Within ML-r2SCAN, Rh₄Ni₂Fe₃InLu (space group P3m1) is found to have an imaginary part of the relative permittivity at 633 nm of 28.9. Zn₅AlMg₄Ca₃Sr₂ (space group P2/m) was studied in ML-r2SCAN, where its imaginary part of the relative permittivity at 633 nm equals 11.6. Within ML-r2SCAN, Sc4PdZnAl2 (space group R-3m) is found to have an imaginary part of the relative permittivity at 633 nm of 17.6. Zn₄Rh₃Co₂Ca₂ (space group Fmmm) was studied in ML-r2SCAN, where its imaginary part of the relative permittivity at 633 nm equals 18.7. Co₃CuCa (space group Pnma) was studied in ML-r2SCAN, where its imaginary part of the relative permittivity at 633 nm equals 18.6. Within ML-r2SCAN, ZrScCu2Ni2Pd2Rh2 (space group Cmc21) is found to have an imaginary part of the relative permittivity at 633 nm of 26.6. Within ML-r2SCAN, Ag₂Ni₁₃Cu₆Zr₃La₄ (space group Pc) is found to have an imaginary part of the relative permittivity at 633 nm of 23.2. Within ML-r2SCAN, AgNi₂Al₉Mg₄La₃ (space group P6̄2m) is found to have an imaginary part of the relative permittivity at 633 nm of 25.4. Within ML-r2SCAN, Sc₉NiAsPd₄ (space group Pca2₁) is found to have an imaginary part of the relative permittivity at 633 nm of 14.3. Y2CuSb6Pd2Rh (space group P-1) was studied in ML-r2SCAN, where its imaginary part of the relative permittivity at 633 nm equals 19.7. AlIn₃Y₂Si₄ (space group P1̄) was studied in ML-r2SCAN, where its imaginary part of the relative permittivity at 633 nm equals 27.7. Within ML-r2SCAN, AuSn₂Ba (space group Immm) is found to have an imaginary part of the relative permittivity at 633 nm of 18.5. IrMgLi₂ (space group P4̄3m) was studied in ML-r2SCAN, where its imaginary part of the relative permittivity at 633 nm equals 18.6. Within ML-r2SCAN, CuZr₄ (space group I4/m) is found to have an imaginary part of the relative permittivity at 633 nm of 21.8. MgYbC₄ (space group I4₁/amd) was studied in ML-r2SCAN+U, where its imaginary part of the relative permittivity at 633 nm equals 3.3. Within ML-r2SCAN, Ta₄Zr₃ (space group P2₁) is found to have an imaginary part of the relative permittivity at 633 nm of 20.9. Within ML-r2SCAN, RhIr₃ZnSr₆ (space group P3̄1m) is found to have an imaginary part of the relative permittivity at 633 nm of 12.6. CaEu₂PO₆ (space group Fm3̄m) was studied in ML-r2SCAN, where its imaginary part of the relative permittivity at 633 nm equals 0.1. Ca2NbPd9 (space group P4/mmm) was studied in ML-r2SCAN, where its imaginary part of the relative permittivity at 633 nm equals 29.2. Within ML-r2SCAN, In₃Ru₂Ca (space group Cmcm) is found to have an imaginary part of the relative permittivity at 633 nm of 11.6. La7Zn19Co3Pt14 (space group P-3m1) was studied in ML-r2SCAN, where its imaginary part of the relative permittivity at 633 nm equals 17.8. Within ML-r2SCAN, Zr3Au5 (space group I4/mmm) is found to have an imaginary part of the relative permittivity at 633 nm of 19.2. Within ML-r2SCAN, Co₂Al₃MgSi₁₄ (space group Pmma) is found to have an imaginary part of the relative permittivity at 633 nm of 19.9. Within ML-r2SCAN, Rh₄GaGe₃ (space group P4/mmm) is found to have an imaginary part of the relative permittivity at 633 nm of 18.0.